Estimated by a model fitted to DFT

| Compound | Symmetry | System | Theory | Result |
|---|---|---|---|---|
| hexagonal La2O3 | P-3m1 | Sn_La-F_i complex | ML-estimated HSE06 | energy gain upon Sn_La(-1) + F_i(-1) → Sn_La–F_i(-2) 0.25 eV |
| cuprite Cu2O | - | Mn(i) with charge +2 | estimated HSE06 | migration barrier 0.43 eV |
| periclase (MgO) | - | Co atom at an interstitial site beside N replacing an O atom | ML-estimated HSE06 | pair binding energy (N_O(+1) + Co_i(+2) → N_O–Co_i(+3)) 0.49 eV |
| α-quartz SiO2 | - | nearest-neighbour pair of the O monovacancy and an interstitial H atom | surrogate HSE06 | association energy for v_O(0) + H_i(0) → v_O–H_i(0) 1.08 eV |